filled skutterudite LaCo₄P₁₂; ML-r2SCAN meta-GGA; ΔE_f -0.59 eV atom⁻¹
intermetallic Ti₂Rh₁₅W₁₅ [Pm3̄]; ML-r2SCAN meta-GGA; ΔE_f -0.21 eV atom⁻¹